TiSrGeO5 (110) surface (Pnnm, #58); ML-DFT (r2SCAN); ΔE_H2O* (r2SCAN) -0.88 eV
AlAgZr (101) surface (Pnma, #62); ML-RPBE; RPBE ΔE_ads(*H) -0.67 eV
Pd7Zn (114) surface (I4/mmm, #139); an ML model of the study of adsorption in HSE06+D4 (starting from r²SCAN+rVV10's structures); E_ads of CO (HSE06+D4) -2.19 eV
CdZnSe2 (P-4m2), (001) surface; an ML model of the study of adsorption in HSE06+D4 (starting from r²SCAN's structures); E_ads of CO (HSE06+D4) -0.21 eV
Pd9FeTi2 (112) surface (P4/mmm, #123); ML-DFT (r2SCAN); O adsorption energy (r2SCAN) -0.84 eV
MoAlSi (Fdd2), (010) surface; ML-RPBE; RPBE ΔE_ads(*H) -0.24 eV
Ni2La2O5 (100) surface (Pnma, #62); ML-RPBE; RPBE ΔE_ads(*H) -0.52 eV
V15MnTa3S30 (110) surface (P-4, #81); ML-RPBE; RPBE ΔE_ads(*H) -0.08 eV
NiMg4Si6As6 (211) surface (Im-3m, #229); ML-RPBE; RPBE ΔE_ads(*H) -0.35 eV
SrMgAgSi2 (I-4m2), (001) surface; ML-RPBE; CO adsorption energy (RPBE) -0.71 eV
Bi4Rh3Sr2 (111) surface (Fmmm, #69); an ML model of the study of adsorption in HSE06+D4 (starting from r²SCAN's structures); adsorption energy of hydrogen from HSE06 with the D4 dispersion correction -0.50 eV
SrSc2SiO6 (P212121), (001) surface; an ML model of the study of adsorption in HSE06 (starting from r²SCAN's structures); DFT-HSE06 adsorption energy of atomic fluorine 0.56 eV
Mn4TiC3Bi (P3m1), (0001) surface; an ML model of the study of adsorption in HSE06+D4 (starting from r²SCAN's structures); adsorption energy of hydrogen from HSE06 with the D4 dispersion correction -0.53 eV
Rh2VTi2 (11-20) surface (R-3m, #166); an ML model of the study of adsorption in HSE06+D4 (starting from r²SCAN's structures); adsorption energy of hydrogen from HSE06 with the D4 dispersion correction -1.21 eV
CdMoW8 (10-11) surface (P63/mmc, #194); ML-RPBE; RPBE ΔE_ads(*S) -2.75 eV
Cr2PC (10-10) surface (P63/mmc, #194); an ML model of the study of adsorption in HSE06 (starting from r²SCAN's structures); DFT-HSE06 adsorption energy of atomic hydrogen -0.42 eV
Y4Sb3S (Cmmm), (010) surface; ML-RPBE; OH adsorption energy (RPBE) -0.85 eV
Sn5Pd19 (312) surface (Pmmm, #47); ML-RPBE; COOH adsorption energy (RPBE) -0.48 eV
scandium tantalate (ScTaO4) (I41md, #109), (100) slab; an ML model of the study of adsorption in HSE06 (starting from r²SCAN's structures); DFT-HSE06 adsorption energy of atomic hydrogen 0.50 eV
IrTaGe (210) surface (Pnma, #62); ML-RPBE; RPBE ΔE_ads(*O) -0.94 eV
CuZrSi (101) surface (Pnma, #62); an ML model of the study of adsorption in HSE06+D4 (starting from r²SCAN's structures); E_ads of H2O (HSE06+D4) -1.10 eV
Ir8Ni4Zn3CN2 (0001) surface (P-31c, #163); an ML model of the study of adsorption in HSE06+D4 (starting from r²SCAN's structures); adsorption energy of sulfur from HSE06 with the D4 dispersion correction -1.82 eV
GaPt3As2 (001) surface (P21/m, #11); ML-RPBE; RPBE ΔE_ads(*N) 1.51 eV
WCe2N4 (102) surface (I4/mmm, #139); ML-DFT (r2SCAN); S adsorption energy (r2SCAN) -2.36 eV